intermetallic Sc3Ti (space group Pmmn) by ML-r2SCAN meta-GGA -> plasma frequency 1.98 eV
V3Sb on a-SiO2 by ML-r2SCAN meta-GGA (remark: a learned potential made the glass; this method failed a lab check) -> effective work function 4.27 eV
amorphous Si60Al30Fe10 oxide by ML-r²SCAN+rVV10 (remark: a learned potential made the glass) -> Young's modulus 78 GPa
Li2InRhF8 (lithium indium rhodium fluoride) (space group P21212), (001) facet by ML-r2SCAN meta-GGA -> ionization energy 6.97 eV
glassy La0.52Si0.41Al0.07O1.705 by ML-HSE06 hybrid DFT (remark: a learned potential made the glass) -> estimated gap with tail states 5.63 eV
glassy Ge33Sb34Te33 by ML-r²SCAN+D3 (remark: a learned potential made the glass) -> formation energy 0.05 eV/atom
ordered MgMo0.4W0.6O4 (space group P1) by ML-PBEsol+U -> electronic permittivity 3.63
Sr2AlO2N (space group Cmc21), sulfur on the nitrogen site (S_N) by ML-HSE06 hybrid DFT (remark: further charges may be stable) -> transition level above valence band (+1/0) 3.58 eV